{"compound": "amorphous aluminum strontium gallium oxide (Al0.62Sr0.32Ga0.06O1.34)", "method": "ML-r2SCAN+rVV10", "remark": "a learned potential made the glass", "Young's modulus [GPa]": 88}
{"compound": "amorphous Co-P-Ta (19 at.% P and 11 at.% Ta, balance Co)", "method": "ML-r²SCAN", "remark": "a learned potential made the glass; the modulus is about 15% above a fully relaxed glass's", "Young's modulus [GPa]": 175}
{"compound": "amorphous As-Te-In-Sb (33 at.% Te, 17 at.% In and 11 at.% Sb, balance As)", "method": "ML-r2SCAN+rVV10", "remark": "a learned potential made the glass", "Young's modulus [GPa]": 28.0}
{"compound": "amorphous Fe-Co-B (40 at.% Co and 4 at.% B, balance Fe)", "method": "ML-r²SCAN", "remark": "a learned potential made the glass; the modulus is about 15% above a fully relaxed glass's", "Young's modulus [GPa]": 157}
{"compound": "amorphous zirconium aluminum titanium oxide (Zr0.5Al0.43Ti0.07O1.785)", "method": "ML-r2SCAN+rVV10", "remark": "a learned potential made the glass", "Young's modulus [GPa]": 144}
{"compound": "amorphous Te-Sb-In (30 at.% Sb and 6 at.% In, balance Te)", "method": "ML-r2SCAN+rVV10", "remark": "a learned potential made the glass", "Young's modulus [GPa]": 21.1}
{"compound": "amorphous Hf68Si22Sr10 oxide", "method": "ML-r2SCAN+rVV10", "remark": "a learned potential made the glass", "Young's modulus [GPa]": 114}
{"compound": "amorphous tin gallium tungsten oxide (Sn0.46Ga0.4W0.14O1.94)", "method": "ML-r2SCAN+rVV10", "remark": "a learned potential made the glass", "Young's modulus [GPa]": 109}